Output of a DFT surrogate

Am7Ni10At7IrO47 (P312, No. 149) / ML-r²SCAN+U / E_form -1.44 eV per atom
Sr5Zn4 (Pmmn, No. 59) / ML-r2SCAN meta-GGA / E_form -0.14 eV per atom
Cr(SeO4)La (C2/c, No. 15) / ML-HSE06 hybrid DFT / E_form -2.27 eV per atom
Mg4Ta2Co8Rh2O23 (R-3m) / ML-r²SCAN+U / E_form -1.94 eV per atom